Neural-network predictions (not simulated directly).

crystal	space group	functional	shear modulus [GPa]
tetragonal Hf₃Sc₃Si₂	I4/mmm	ML-DFT (r2SCAN)	56
cubic Y₄Rh₇P₆	Im-3m	ML-DFT (r2SCAN)	78
tetragonal Mg₃CrSe₄	P4/mmm	ML-DFT (r2SCAN)	43.7
triclinic ScCoPd₃	P-1	ML-DFT (r2SCAN)	46.3
rhombohedral Nd₂LuPt₂	R-3	ML-DFT (r2SCAN)	15.5
rhombohedral RbGe₁₆Si₃Sb₃	R3m	ML-DFT (r2SCAN)	37.3
ZrMgGa3	I-4m2	ML-DFT (r2SCAN)	54
tetragonal Rb₂MgCuF₆	P4/mmm	ML-r2SCAN+U	38.2
Fe5Ni8Al3	Pm-3m	ML-DFT (r2SCAN)	67
cubic GdAgPd₆O₈	Pm-3	ML-DFT (r2SCAN)	46.4
Pb4ZrTiO12	C2	ML-r2SCAN+rVV10	57
cubic Ho₈Er₄Cu₃Se₉	Pm-3m	ML-DFT (r2SCAN)	45.0
Y4PdZr3	P4/mmm	ML-DFT (r2SCAN)	30.1
Rh4In3Ge	P4/mmm	ML-DFT (r2SCAN)	55
tetragonal Ca₂ScNi₃	P4/mmm	ML-DFT (r2SCAN)	30.8
triclinic CuAl₆(VO₄)₄(OH)₈·4H₂O	P-1	ML-DFT (r2SCAN)	51
monoclinic CuHPO₃·2H₂O	P2₁/c	ML-DFT (r2SCAN)	19.6
Y3PbNb4O12	P-3m1	ML-DFT (r2SCAN)	74
cubic Hf₃YN	Pm-3m	ML-DFT (r2SCAN)	61
CaSi2Se5	Pbam	ML-DFT (r2SCAN)	17.6
rhombohedral CrTi₂(PO₄)₃	R-3c	ML-r2SCAN+U	67
orthorhombic LaPtSn₂	Immm	ML-DFT-PBEsol	41.5
tetragonal Y₂ZrTiCo₄Ni₄	P-42m	ML-DFT-PBEsol	52
rhombohedral Bi₃AsS₃	R3m	ML-DFT (r2SCAN)	16.8
triclinic Li₄Si₄Ni₁₁Cl₂O₂₈	P1	ML-DFT (r2SCAN)	50
Cd7FeTe7As11	Cm	ML-r2SCAN+rVV10	14.8
rhombohedral PtUSb₂	R-3m	ML-DFT (r2SCAN)	35.4
tetragonal K₇Sb₃Te₂Cl₃F₂₁	P4/mmm	ML-DFT (r2SCAN)	8.6
hexagonal HfW₄C₅	P6₃/mmc	ML-DFT (r2SCAN)	246
orthorhombic Ga₃SiCN₃	Cmc2₁	ML-DFT (r2SCAN)	135
trigonal Na₂LiIrH₆	P-3m1	ML-DFT (r2SCAN)	16.9
Cu2HgSnTe4	Pnma	ML-r2SCAN+rVV10	18.6